Estimates, from a fitted model

Columns: ML-estimated lattice constant a [Å]; ML-estimated room-temperature thermal conductivity [W m⁻¹ K⁻¹]; ML-estimated Debye θ [kelvins]
EuMnAsO (P4/nmm) | 3.98 3.1 260
MoS1.3Se0.7 (P-6m2) | 3.18 38 290
SmRu4Si12 (Im-3, #204) | 7.9 6.1 540
Be0.62Zn0.38Se (F-43m, #216) | 5.37 11 360
Ta2Rh (I4/mcm) | 5.56 14 270
CsNd2Si17 (Fd-3m, #227) | 12.5 12 440
Li2CdCuC6N6 (Fm-3m, #225) | 8.9 2.0 260
ordered Al0.5In0.5Pd (Fm-3m, #225) | 5.75 61 260
Ga0.79Sn0.21Pd (P213) | 6.18 24 280
HoZnAsO (P4/nmm, #129) | 3.94 2.9 300
SmSi3Rh (I4mm, #107) | 4.15 20 390
LaAlH6 (R-3m, #166) | 5.06 4.3 490
YbPtSi3 (I4mm, #107) | 4.20 17 330
Zn3IrN (Pm-3m, #221) | 4.34 10 280
CMgMn2 (P6_3/mmc, #194) | 3.27 10 490
Zn2.12Mg0.88P2 (P4_2/nmc, #137) | 4.32 3.2 380
Zr2CN (P6_3/mmc, #194) | 3.31 51 680
LaAl3Pb2O8 (Pn-3m) | 8.7 2.1 340
SrB2H8 (I4_1cd, #110) | 7.3 2.9 370
CrFeC2 (P63/mmc) | 3.07 18 720
Sr3TbSbO3 (P6_3/mmc, #194) | 4.68 1.9 310
Ca3Lu2O5I2 (I4/mmm, #139) | 3.97 2.5 260
La0.9Ag0.1S1.85 (P4/nmm, #129) | 8.3 1.4 290
Zn2CoO4 (Fd-3m, #227) | 8.5 4.2 470
Mn3PN (P4/mmm, #123) | 3.92 9 470
V2BTe (P6_3/mmc, #194) | 3.36 22 410
GdCo9Ge4 (I4/mcm) | 7.3 7.2 380
CuGaS0.06Te1.94 (I-42d) | 5.99 4.6 230
EuCu4Se2 (R-3m, #166) | 5.40 2.2 230
La2NdClO4 (P4/mmm, #123) | 3.92 2.4 330
DyMn0.46Fe1.54 (Fd-3m) | 7.3 6.1 280
KVGaF6 (P42/mnm) | 7.1 2.0 380